Estimated by a model fitted to DFT

β-Ga2O3, vacancy of Ga next to interstitial Cr by ML-HSE06 (remark: shallow levels aren't counted) → E_C − ε(+1/0) 2.1 eV
bixbyite Y2O3, vacant oxygen site beside titanium replacing an yttrium atom by ML-predicted HSE06 → E_B (neutral) 0.34 eV
4H-SiC, vanadium at the Si position adjacent to S at the Si position by surrogate hybrid DFT (HSE06) → binding energy (positive if they attract) (S_Si(+2) + vanadium_Si(0) → S_Si–vanadium_Si(+2)) 0.25 eV
HfZrO4 (Pc), As_O-Re_Hf pair, an ordered alloy by ML-HSE06 → binding energy (positive if they attract) (As_O(+5) + Re_Hf(+3) → As_O–Re_Hf(+8)) -1.33 eV
monoclinic ZrO2, complex of an interstitial K atom and an extra F atom between lattice sites at nearest-neighbour separation by estimated HSE06 → neutral complex dissociation energy 4.5 eV
polar orthorhombic HfO2, W replacing a Hf atom beside Sc at a Hf site by surrogate HSE06 (remark: shallow levels aren't counted) → location of ε(-1/-2) above the valence band edge 4.97 eV
diamond-cubic Ge (Fd-3m), N_Ge-Mn_i complex by ML-predicted HSE06 (remark: shallow levels aren't counted) → transition level above valence band (+1/0) 0.27 eV
hexagonal La2O3, Al on La's site next to interstitial N by ML-estimated HSE06 (remark: shallow levels aren't counted) → transition level above valence band (+5/+3) 0.92 eV
rutile GeO2, complex of Sc occupying one Ge site and Zn at a site normally held by Ge at nearest-neighbour separation by ML-predicted HSE06 → binding energy at E_F = the conduction band's bottom -0.79 eV
rhombohedral LaAlO3 (R-3c), Fe on La's site next to interstitial N by ML-HSE06 (remark: shallow levels aren't counted) → transition level above valence band (-1/-2) 3.07 eV
Ag, Mg on Ag moving with a neighbouring V_Ag, fcc by ML-estimated r2SCAN → energy barrier for diffusion (excluding formation) 0.55 eV
B4 ZnO, niobium atom occupying a zinc site beside chlorine replacing an oxygen atom by ML-estimated HSE06 → binding energy (positive if they attract) (Cl_O(+1) + Nb_Zn(+3) → Cl_O–Nb_Zn(+4)) -1.56 eV
zircon, ZrSiO4, Nb replacing a Si atom beside La in place of one Zr atom by ML-estimated HSE06 → neutral binding energy 4.56 eV
wurtzite GaN, N on Ga's site next to P on N's site by ML-estimated HSE06 (remark: shallow levels aren't counted) → (+1/0) level measured from the valence band maximum 1.65 eV
cubic GaAs, Mo atom occupying a Ga site next to Si on the Ga site by ML-predicted HSE06 → pair binding energy (Mo_Ga(0) + Si_Ga(+1) → Mo_Ga–Si_Ga(+1)) 0.06 eV
diamond, B_C substitution paired with substitutional Ga on the C sublattice by estimated HSE06 (remark: shallow levels aren't counted) → depth of the 0/-1 level below the CBM 3.22 eV
zinc-blende ZnTe, substitutional Ga on the Zn site with the Te monovacancy as its nearest neighbour by surrogate HSE06 → energy released by the reaction Ga_Zn(+1) + v_Te(0) → Ga_Zn–v_Te(+1) 0.54 eV
rock-salt MgO, interstitial Mn, q = +3 by ML-predicted r2SCAN → energy barrier for diffusion (excluding formation) 1.16 eV
beta-Si3N4 (P63/m), single Ti atom replacing Si directly beside the Sn-on-Si substitution by estimated HSE06 → complex binding energy for total charge -3 -0.58 eV
wurtzite AlN, first-neighbour pair formed by an interstitial H atom and the Sn_Al substitutional defect by surrogate HSE06 (remark: shallow levels aren't counted) → 0/-2 level relative to the VBM 5.11 eV
zinc-blende GaSb, P on the Ga site paired with a Ga vacancy with charge +1 by ML-r2SCAN → diffusion barrier 1.99 eV
bulk 2H-WSe2, tellurium at a selenium site beside molybdenum replacing a tungsten atom by surrogate HSE06 → fixed-charge binding energy for Mo_W(0) + Te_Se(0) → Mo_W–Te_Se(0) -0.1 eV
zinc-blende SiGe (F-43m), Sb at a site normally held by Si paired with one Ru atom in place of a host Si atom at nearest-neighbour distance, an ordered alloy by surrogate HSE06 → binding energy of the neutral pair 0.56 eV
diamond cubic Si (Fd-3m), interstitial Cu atom directly beside As on the Si sublattice by ML-HSE06 → charge-neutral pair binding energy 0.43 eV